ML estimates (not simulated directly)

* orthorhombic NaCuTiS3 in Pnma, point defect H_i, Δμ at the growth limit of lowest defect ΔH_f: ML-r2SCAN with HSE06 band edges (remark: further charges may be stable) defect formation enthalpy with the Fermi energy at midgap 1.2 eV
* monoclinic BiMgPO5 in P21/c, point defect P_Mg, Δμ at the growth limit of lowest defect ΔH_f: ML-r2SCAN with HSE06 band edges (remark: further charges may be stable) defect formation enthalpy with the Fermi energy at midgap 1.1 eV
* monoclinic Sr3P14 in P21/c, point defect v_Sr, Δμ at the growth limit of lowest defect ΔH_f: ML-r2SCAN with HSE06 band edges (remark: further charges may be stable) defect formation enthalpy with the Fermi energy at midgap 1.6 eV
* tetragonal MgIn2GeN4 in I-42m, point defect Hg_Ge: an ML model of the study of a defect (r2SCAN, against HSE06's band edges) (remark: further charges may be stable) defect formation energy E_f (E_F at midgap, most favorable chemical potentials) 4.8 eV